## In10Re21N43 (Pbam)
ML-r2SCAN results
estimated E_gap: 0.00 eV

## triclinic Rb2Mg5Zr2Sb2S7 (P1)
ML-r2SCAN results
estimated E_gap: 0.79 eV

## hexagonal Zr7Fe6B8 (P6/m)
ML-r2SCAN results
estimated E_gap: 0.00 eV

## tetragonal LaIn2Sb (P4/mmm)
ML-r²SCAN+rVV10 results
estimated E_gap: 0.00 eV